Estimated by a model fitted to DFT

{"compound": "monoclinic HfO2", "space_group": "P21/c", "system": "Ba_Hf-Re_Hf complex", "method": "ML-estimated HSE06", "remark": "shallow levels aren't counted", "(+3/+2) level measured from the valence band maximum [eV]": 0.63}
{"compound": "zinc-blende GaAs", "space_group": "F-43m", "system": "Ba on Ga's site next to interstitial C", "method": "surrogate HSE06", "remark": "shallow levels aren't counted", "transition level for 0/-1 relative to the VBM [eV]": 0.65}